Predictions of a model fitted to DFT

Q: What does ML-r2SCAN+rVV10 with HSE06 band edges give for h-BN monolayer in contact with TiC(100) (remark: this method failed a lab check)?
A: The Schottky barrier Φ_n is 3.1 eV.

Task: estimate the ML-r2SCAN+rVV10 with HSE06 band edges result for monolayer PtTe2 on W(110) (remark: this method failed a lab check).
Answer: Schottky barrier Φ_n 1.1 eV

Q: What does ML-r2SCAN+rVV10 with HSE06 band edges give for ZrNCl monolayer in contact with Rh(100) (remark: this method failed a lab check)?
A: The Schottky barrier Φ_n is 0.2 eV.

Task: estimate the ML-r2SCAN+rVV10 with HSE06 band edges result for ZrS2 monolayer in contact with TaN(110) (remark: this method failed a lab check).
Answer: Schottky barrier Φ_n 0.4 eV